{"compound": "Bi4InScLi6O12", "space_group": "#14", "system": "at a temperature of 300 K", "method": "ML-r²SCAN", "CV [MJ/(m³ K)]": 2.70}
{"compound": "MoWBa2O8", "space_group": "#5", "method": "ML-r²SCAN", "effective hole mass along the crystallographic c axis [m_0]": 5.7}
{"compound": "IrGaAgSe4", "space_group": "#82", "method": "ML-r2SCAN+rVV10 and r2SCAN", "unsigned hydrostatic piezo coefficient dh [pC/N]": 0.06}
{"compound": "Li7N2I(11-20)", "space_group": "#160", "method": "ML-r²SCAN", "direction-averaged surface stress (tensile positive) [N/m]": 0.35}
{"compound": "SrCoO5P", "space_group": "#15", "method": "ML-r2SCAN+U", "Young's modulus [GPa]": 126}
{"compound": "Al6Mg5O14", "space_group": "#10", "method": "ML-r2SCAN+SOC", "spin-splitting coefficient αVB [eV Å]": 0.0000}
{"compound": "Al3PtFe3Si", "space_group": "#146", "method": "ML-r²SCAN", "ħω_p,min [eV]": 2.02}
{"compound": "C6H12Cl2SnTe2", "space_group": "Cmc21", "method": "ML-r2SCAN+rVV10 and r2SCAN", "Froehlich coupling parameter of the electron polaron": 3.17}
{"compound": "ZnPt3Ti2", "space_group": "#164", "method": "ML-r²SCAN", "ρλ figure of merit along the worst transport axis [×10⁻¹⁶ Ω m²]": 18.5}
{"compound": "ScVF5", "space_group": "P63/m", "method": "ML-r2SCAN+U shifted to the HSE06 gap", "Abbe number Vd": 20.4}
{"compound": "PaTa2B3O12", "space_group": "I41/amd", "method": "ML-r2SCAN shifted to the HSE06 gap", "Abbe number Vd": 31.4}
{"compound": "Ca2Au8Al", "space_group": "Immm", "method": "ML-r²SCAN", "real permittivity ε′ at 633 nm": -13.1}
{"compound": "Pt5Pd2La3Ca2", "space_group": "#123", "method": "ML-r²SCAN", "Debye temperature [K]": 195}
{"compound": "Sr2Au3Ge", "space_group": "Pmm2", "method": "ML-r²SCAN", "interband contribution to ε2 at 5 eV": 5.28}
{"compound": "CsCl2", "space_group": "#139", "method": "ML-r2SCAN+rVV10", "valence-band separation Ev1 − Ev2 [eV]": 0.008}
{"compound": "ZnAg6F8", "space_group": "#148", "method": "ML-r²SCAN", "vib. free energy (100 K) [meV atom⁻¹]": 24.4}
{"compound": "TaCu2AlSe4", "space_group": "#40", "system": "neutral Se vacancy defect (Vac_Se)", "method": "ML-r²SCAN", "net magnetic moment of the vacancy supercell relative to the pristine supercell [μ_B]": -0.002}
{"compound": "Zr4Hf4Sc", "space_group": "#139", "method": "ML-r²SCAN", "interband contribution to ε2 at 1 eV": 34.1}
{"compound": "Ca2V8Ga2TeMo3", "space_group": "#12", "method": "ML-r²SCAN", "elastic modulus c44 [GPa]": 46.4}
{"compound": "Pa3FeTe8", "space_group": "#186", "method": "ML-r²SCAN", "zero-point energy [meV atom⁻¹]": 17.7}
{"compound": "ZrCo2O5", "space_group": "Cmcm", "method": "ML-r2SCAN+U", "lowest energy among non-FM spin configurations, referenced to FM [meV per magnetic atom]": -24}
{"compound": "La2TeS2", "space_group": "R3m", "system": "La vacancy", "method": "ML-r2SCAN+rVV10 with HSE06 band edges", "remark": "further charges may be stable", "(0/1-) thermodynamic transition level below the conduction band edge [eV]": 1.75}
{"compound": "Ac2SF4", "space_group": "#166", "method": "ML-r²SCAN", "elastic modulus c11 [GPa]": 149}
{"compound": "Ti15Nb2GeMo18", "space_group": "#83", "method": "ML-r²SCAN", "degree of spin polarisation at the Fermi energy [%]": -3}
{"compound": "ThBiYTe2", "space_group": "#160", "method": "ML-r2SCAN+rVV10 and r2SCAN", "electron polaron effective mass [m_0]": 0.54}
{"compound": "Ba3Ni2Al9", "space_group": "Immm", "method": "ML-r²SCAN", "energy of cohesion [eV atom⁻¹]": 3.67}
{"compound": "FeGd2BaO5", "space_group": "#127", "method": "ML-r²SCAN", "conduction-band effective mass parallel to the ab plane [m_0]": 1.06}
{"compound": "WAs2Te2", "space_group": "#160", "method": "ML-r2SCAN+rVV10 shifted to the HSE06 gap", "birefringence Δn at long wavelengths": 0.66}
{"compound": "RhRuPdNb", "space_group": "#216", "method": "ML-r²SCAN", "average interband ε₂ between 800 and 2500 nm": 52.9}
{"compound": "NaC3O3N3H3Cl", "space_group": "#194", "method": "ML-r2SCAN and HSE06", "index of refraction (n)": 1.573}
{"compound": "S8H14Cl2N10", "space_group": "#2", "method": "ML-r2SCAN+SOC", "spin-splitting coefficient αVB [eV Å]": 0.0000}
{"compound": "hafnium disulfide (0001)/strontium oxide (100) interface", "method": "ML-r2SCAN+rVV10 with HSE06 band edges", "Ec(HfS2) - Ec(SrO) [eV]": -3.62}